Properties predicted by machine learning for materials that may not exist (not simulated directly):

[ML-HSE06 + SOC] In0.4375Ga0.5625As0.3125P0.6875/Al0.0625Ga0.9375As0.75Sb0.25 on GaSb(001) (remark: this method failed a lab check): valence band offset of In₀.₄₃₇₅Ga₀.₅₆₂₅As₀.₃₁₂₅P₀.₆₈₇₅ with respect to Al₀.₀₆₂₅Ga₀.₉₃₇₅As₀.₇₅Sb₀.₂₅ = -0.33 eV
[ML-HSE06 + SOC] interface of zinc telluride with InₓAl₁₋ₓAs (x = 0.0625), (110) orientation, at the in-plane lattice constant of GaSb (remark: this method failed a lab check): valence band offset of ZnTe with respect to In₀.₀₆₂₅Al₀.₉₃₇₅As = 0.06 eV
[ML-HSE06 + SOC] Zn0.375Cd0.625S0.0625Se0.9375/InAs on GaSb(001) (remark: this method failed a lab check): valence band offset of Zn₀.₃₇₅Cd₀.₆₂₅S₀.₀₆₂₅Se₀.₉₃₇₅ with respect to InAs = -0.71 eV
[ML-HSE06 + SOC] interface of Zn₀.₁₈₇₅Cd₀.₈₁₂₅S₀.₉₃₇₅Se₀.₀₆₂₅ with Cd₀.₁₈₇₅Mg₀.₈₁₂₅S₀.₂₅Se₀.₇₅, (001) orientation, at the in-plane lattice constant of InP (remark: this method failed a lab check): valence band offset of Zn₀.₁₈₇₅Cd₀.₈₁₂₅S₀.₉₃₇₅Se₀.₀₆₂₅ with respect to Cd₀.₁₈₇₅Mg₀.₈₁₂₅S₀.₂₅Se₀.₇₅ = 0.23 eV
[ML-HSE06 + SOC] interface of GaAs₁₋ₓSbₓ (x = 0.4375) with AlₓGa₁₋ₓAs (x = 0.5625), (001) orientation, at the in-plane lattice constant of GaAs (remark: this method failed a lab check): valence band offset of GaAs₀.₅₆₂₅Sb₀.₄₃₇₅ with respect to Al₀.₅₆₂₅Ga₀.₄₃₇₅As = 0.94 eV
[ML-HSE06 + SOC] interface of In₀.₁₂₅Al₀.₇₅Ga₀.₁₂₅N with AlₓGa₁₋ₓN (x = 0.4375), (101̄0) orientation, at the in-plane lattice constant of GaN (remark: this method failed a lab check): valence band offset of In₀.₁₂₅Al₀.₇₅Ga₀.₁₂₅N with respect to Al₀.₄₃₇₅Ga₀.₅₆₂₅N = -0.12 eV
[ML-HSE06 + SOC] interface of In₀.₈₁₂₅Ga₀.₁₈₇₅As₀.₁₈₇₅P₀.₈₁₂₅ with InₓAl₁₋ₓP (x = 0.6875), (001) orientation, at the in-plane lattice constant of InP (remark: this method failed a lab check): valence band offset of In₀.₈₁₂₅Ga₀.₁₈₇₅As₀.₁₈₇₅P₀.₈₁₂₅ with respect to In₀.₆₈₇₅Al₀.₃₁₂₅P = 0.17 eV
[ML-HSE06 + SOC] interface of AlₓGa₁₋ₓAs (x = 0.625) with Zn₀.₉₃₇₅Mg₀.₀₆₂₅S₀.₃₁₂₅Se₀.₆₈₇₅, (001) orientation, at the in-plane lattice constant of GaAs (remark: this method failed a lab check): valence band offset of Al₀.₆₂₅Ga₀.₃₇₅As with respect to Zn₀.₉₃₇₅Mg₀.₀₆₂₅S₀.₃₁₂₅Se₀.₆₈₇₅ = 0.83 eV
[ML-HSE06 + SOC] interface of AlₓGa₁₋ₓAs (x = 0.25) with In₀.₄₃₇₅Al₀.₅₆₂₅As₀.₈₇₅P₀.₁₂₅, (110) orientation, at the in-plane lattice constant of In₀.₅₆₂₅Ga₀.₄₃₇₅P (remark: this method failed a lab check): valence band offset of Al₀.₂₅Ga₀.₇₅As with respect to In₀.₄₃₇₅Al₀.₅₆₂₅As₀.₈₇₅P₀.₁₂₅ = 0.07 eV
[ML-HSE06 + SOC] interface of GaAs₁₋ₓPₓ (x = 0.75) with ZnₓCd₁₋ₓSe (x = 0.8125), (001) orientation, at the in-plane lattice constant of GaAs (remark: this method failed a lab check): valence band offset of GaAs₀.₂₅P₀.₇₅ with respect to Zn₀.₈₁₂₅Cd₀.₁₈₇₅Se = 0.60 eV
[ML-HSE06 + SOC] interface of Zn₀.₇₅Cd₀.₂₅S₀.₆₂₅Te₀.₃₇₅ with InAs₁₋ₓPₓ (x = 0.4375), (001) orientation, at the in-plane lattice constant of InP (remark: this method failed a lab check): valence band offset of Zn₀.₇₅Cd₀.₂₅S₀.₆₂₅Te₀.₃₇₅ with respect to InAs₀.₅₆₂₅P₀.₄₃₇₅ = -0.32 eV
[ML-HSE06 + SOC] interface of InAs₁₋ₓPₓ (x = 0.625) with AlₓGa₁₋ₓSb (x = 0.5625), (001) orientation, at the in-plane lattice constant of GaSb (remark: this method failed a lab check): valence band offset of InAs₀.₃₇₅P₀.₆₂₅ with respect to Al₀.₅₆₂₅Ga₀.₄₃₇₅Sb = -0.50 eV
[ML-HSE06 + SOC] interface of In₀.₅₆₂₅Al₀.₀₆₂₅Ga₀.₃₇₅As with In₀.₁₂₅Al₀.₈₇₅As₀.₆₈₇₅Sb₀.₃₁₂₅, (110) orientation, at the in-plane lattice constant of Al₀.₆₈₇₅Ga₀.₃₁₂₅P (remark: this method failed a lab check): valence band offset of In₀.₅₆₂₅Al₀.₀₆₂₅Ga₀.₃₇₅As with respect to In₀.₁₂₅Al₀.₈₇₅As₀.₆₈₇₅Sb₀.₃₁₂₅ = 0.04 eV
[ML-HSE06 + SOC] In0.1875Al0.125Ga0.6875As/InSb on InP(001) (remark: this method failed a lab check): valence band offset of In₀.₁₈₇₅Al₀.₁₂₅Ga₀.₆₈₇₅As with respect to InSb = -1.07 eV
[ML-HSE06 + SOC] interface of HgₓMg₁₋ₓTe (x = 0.5) with Hg₀.₃₁₂₅Mg₀.₆₈₇₅Se₀.₁₈₇₅Te₀.₈₁₂₅, (001) orientation, at the in-plane lattice constant of MgS₀.₁₂₅Te₀.₈₇₅ (remark: this method failed a lab check): valence band offset of Hg₀.₅Mg₀.₅Te with respect to Hg₀.₃₁₂₅Mg₀.₆₈₇₅Se₀.₁₈₇₅Te₀.₈₁₂₅ = 0.30 eV
[ML-HSE06 + SOC] interface of GaAs₁₋ₓSbₓ (x = 0.5) with GaAs₁₋ₓSbₓ (x = 0.6875), (001) orientation, at the in-plane lattice constant of Zn₀.₃₇₅Cd₀.₆₂₅Se (remark: this method failed a lab check): valence band offset of GaAs₀.₅Sb₀.₅ with respect to GaAs₀.₃₁₂₅Sb₀.₆₈₇₅ = -0.15 eV
[ML-HSE06 + SOC] interface of InₓAl₁₋ₓAs (x = 0.5) with In₀.₈₇₅Al₀.₁₂₅As₀.₈₁₂₅P₀.₁₈₇₅, (001) orientation, at the in-plane lattice constant of GaP₀.₃₁₂₅Sb₀.₆₈₇₅ (remark: this method failed a lab check): valence band offset of In₀.₅Al₀.₅As with respect to In₀.₈₇₅Al₀.₁₂₅As₀.₈₁₂₅P₀.₁₈₇₅ = -0.19 eV
[ML-HSE06 + SOC] In0.6875Al0.3125As0.75P0.25/In0.75Ga0.25P on InP(001) (remark: this method failed a lab check): valence band offset of In₀.₆₈₇₅Al₀.₃₁₂₅As₀.₇₅P₀.₂₅ with respect to In₀.₇₅Ga₀.₂₅P = 0.12 eV
[ML-HSE06 + SOC] interface of AlₓGa₁₋ₓP (x = 0.6875) with InₓAl₁₋ₓP (x = 0.1875), (001) orientation, at the in-plane lattice constant of GaAs (remark: this method failed a lab check): valence band offset of Al₀.₆₈₇₅Ga₀.₃₁₂₅P with respect to In₀.₁₈₇₅Al₀.₈₁₂₅P = 0.14 eV
[ML-HSE06 + SOC] interface of InₓGa₁₋ₓAs (x = 0.4375) with GaAs₁₋ₓPₓ (x = 0.5625), (110) orientation, at the in-plane lattice constant of GaAs₀.₇₅Sb₀.₂₅ (remark: this method failed a lab check): valence band offset of In₀.₄₃₇₅Ga₀.₅₆₂₅As with respect to GaAs₀.₄₃₇₅P₀.₅₆₂₅ = 0.18 eV
[ML-HSE06 + SOC] interface of Si₁₋ₓGeₓ (x = 0.96875) with InₓGa₁₋ₓAs (x = 0.625), (110) orientation, at the in-plane lattice constant of GaAs (remark: this method failed a lab check): valence band offset of Si₀.₀₃₁₂₅Ge₀.₉₆₈₇₅ with respect to In₀.₆₂₅Ga₀.₃₇₅As = 0.27 eV
[ML-HSE06 + SOC] interface of InₓGa₁₋ₓAs (x = 0.5) with GaAs₁₋ₓSbₓ (x = 0.375), (001) orientation, at the in-plane lattice constant of In₀.₅Al₀.₅As (remark: this method failed a lab check): valence band offset of In₀.₅Ga₀.₅As with respect to GaAs₀.₆₂₅Sb₀.₃₇₅ = -0.34 eV
[ML-HSE06 + SOC] interface of In₀.₂₅Al₀.₆₈₇₅Ga₀.₀₆₂₅As with HgSe₁₋ₓTeₓ (x = 0.625), (001) orientation, at the in-plane lattice constant of InP (remark: this method failed a lab check): valence band offset of In₀.₂₅Al₀.₆₈₇₅Ga₀.₀₆₂₅As with respect to HgSe₀.₃₇₅Te₀.₆₂₅ = -0.72 eV
[ML-HSE06 + SOC] interface of AlₓGa₁₋ₓAs (x = 0.8125) with Al₀.₈₁₂₅Ga₀.₁₈₇₅As₀.₃₁₂₅P₀.₆₈₇₅, (001) orientation, at the in-plane lattice constant of GaAs (remark: this method failed a lab check): valence band offset of Al₀.₈₁₂₅Ga₀.₁₈₇₅As with respect to Al₀.₈₁₂₅Ga₀.₁₈₇₅As₀.₃₁₂₅P₀.₆₈₇₅ = 0.22 eV